Machine-learning estimates, not calculations

At the ML-HSE06 level, the Na_Ga-Y_Ga complex in wurtzite GaN (space group P63mc) shows a binding energy of the 0 complex of 0.17 eV.
At the surrogate DFT-HSE06 level, a defect pair of vanadium at an interstitial site and a substitutional B impurity at the C site in 4H-SiC shows a complex binding energy (positive if bound) for neutral pair from neutral constituents of 2.86 eV.
At the ML-HSE06 level, Al in place of one Hf atom next to a Ni atom at an interstitial site in ferroelectric orthorhombic HfO2 shows a charge-conserving binding energy for Al_Hf(-1) + Ni_i(-2) → Al_Hf–Ni_i(-3) of 0.26 eV.